Estimated by a model fitted to DFT

{"compound": "cubic praseodymium dihydride (110) on a cubic niobium-tin (100) substrate", "method": "ML-predicted r2SCAN+rVV10", "work of separation [J/m²]": 2.1}
{"compound": "I4/mmm Pa(101) on R-3m As(0001)", "method": "ML-predicted r2SCAN+rVV10", "work of separation [J/m²]": 2.6}